Machine-learning estimates, not calculations

bixbyite Sc2O3, one Si atom in place of a host Sc atom directly beside a single W atom replacing Sc
functional: estimated HSE06
remark: shallow levels aren't counted
charge transition level (+1/0) below the conduction band minimum: 1.06 eV

HfZrO4 in Pc, Na interstitial next to the Be_Zr substitutional defect, an ordered alloy
functional: estimated HSE06
remark: shallow levels aren't counted
+1/0 transition level relative to the CBM (downward): 4.45 eV

corundum (Al2O3), Li at an Al site next to Sr on the Al site
functional: ML-HSE06
remark: shallow levels aren't counted
-2/-3 transition level relative to the CBM (downward): 5.45 eV

wurtzite BeO, vacant Be site next to interstitial K
functional: ML-predicted HSE06
remark: shallow levels aren't counted
transition level below conduction band (+1/0): 8.45 eV